A fitted model's guesses for possibly hypothetical materials (not first-principles results)

CsSbNO3F3 (space group Pbca, No. 61) by ML-r²SCAN shifted to the HSE06 gap => Δn(589 nm) 0.075
PbSrGeO4 (space group P212121, No. 19) by an ML model of an independent-particle absorption spectrum (r²SCAN, shifted to HSE06's gap) => Δn(589 nm) 0.0218
ScAc3GeBO9 (space group P-1, No. 2) by ML-r²SCAN shifted to the HSE06 gap => Δn(589 nm) 0.042
BiFrSe2 (space group C2/c, No. 15) by ML-r²SCAN+rVV10 shifted to the HSE06 gap => Δn(589 nm) 0.51
C6H3N2SBr (space group P-1, No. 2) by ML-r²SCAN+rVV10 shifted to the HSE06 gap => Δn(589 nm) 0.69
CuSc2KS4 (space group Cmcm, No. 63) by ML-r²SCAN shifted to the HSE06 gap => Δn(589 nm) 0.28
ZnSmCsS3 (space group Pmmm, No. 47) by ML-r²SCAN+rVV10 shifted to the HSE06 gap => Δn(589 nm) 0.133
PbFe7In7I2Cl42 (space group C2, No. 5) by ML-r²SCAN+rVV10 shifted to the HSE06 gap => Δn(589 nm) 0.076
FeNa3Br2Cl4 (space group P21/c, No. 14) by ML-r²SCAN+U shifted to the HSE06 gap => Δn(589 nm) 0.033
Sn2S5 (space group P-1) by ML-r²SCAN+rVV10 shifted to the HSE06 gap => Δn(589 nm) 0.52
NiRb3F7 (space group P4/mbm, No. 127) by ML-r²SCAN+U shifted to the HSE06 gap => Δn(589 nm) 0.0086
Ti2CaTeO8 (space group Cmmm, No. 65) by ML-r²SCAN shifted to the HSE06 gap => Δn(589 nm) 0.194
AgAl2O2(VO4) (space group C2/c) by ML-r²SCAN shifted to the HSE06 gap => Δn(589 nm) 0.081
Li2GePtO4F2 (space group R3, No. 146) by ML-r²SCAN+rVV10 shifted to the HSE06 gap => Δn(589 nm) 0.124
Li2MnGa2Br10 (space group P21) by ML-r²SCAN+U+rVV10 shifted to the HSE06 gap => Δn(589 nm) 0.0153
CuV3Si3Se2S7 (space group P63, No. 173) by ML-r²SCAN shifted to the HSE06 gap => Δn(589 nm) 0.47
Al2RaSe4 (space group I422, No. 97) by ML-r²SCAN+rVV10 shifted to the HSE06 gap => Δn(589 nm) 0.082
KAs (space group P21/c, No. 14) by ML-r²SCAN+rVV10 shifted to the HSE06 gap => Δn(589 nm) 0.91
ZrSm2PbO7 (space group P-4m2, No. 115) by ML-r²SCAN shifted to the HSE06 gap => Δn(589 nm) 0.025
Sc2YK3Se6 (space group C2/m, No. 12) by ML-r²SCAN shifted to the HSE06 gap with spin–orbit coupling => Δn(589 nm) 0.244
NH6BeCl3P (space group Pc, No. 7) by ML-r²SCAN+rVV10 shifted to the HSE06 gap => Δn(589 nm) 0.0200
RhGdSrCsSeBr7 (space group P212121, No. 19) by ML-r²SCAN+rVV10 shifted to the HSE06 gap => Δn(589 nm) 0.080
Ni3Hg3Te2S4 (space group P21) by ML-r²SCAN+U shifted to the HSE06 gap => Δn(589 nm) 0.62
BiSn8Mg2Ac2Cs3Se16 (space group C2/m, No. 12) by ML-r²SCAN shifted to the HSE06 gap with spin–orbit coupling => Δn(589 nm) 0.55
PuSmLi2F8 (space group I-4, No. 82) by ML-r²SCAN shifted to the HSE06 gap => Δn(589 nm) 0.0213
CsCrTaO9S (space group P21/c, No. 14) by ML-r²SCAN shifted to the HSE06 gap => Δn(589 nm) 0.062
PdY2RaO5 (space group P4/mbm, No. 127) by ML-r²SCAN shifted to the HSE06 gap => Δn(589 nm) 0.086
Cs2Sr2BiAs (space group P4mm) by ML-r²SCAN shifted to the HSE06 gap with spin–orbit coupling => Δn(589 nm) 0.087
YAg2SbO4 (space group P2/m) by ML-r²SCAN shifted to the HSE06 gap => Δn(589 nm) 0.27
Ca2SmSbO5 (space group P21/c) by ML-r²SCAN+U shifted to the HSE06 gap => Δn(589 nm) 0.080
MgSn3(As2O7)2 (space group P21/c) by ML-r²SCAN shifted to the HSE06 gap => Δn(589 nm) 0.073
Sr2SmSbO6 (space group P21/c) by ML-r²SCAN shifted to the HSE06 gap => Δn(589 nm) 0.0130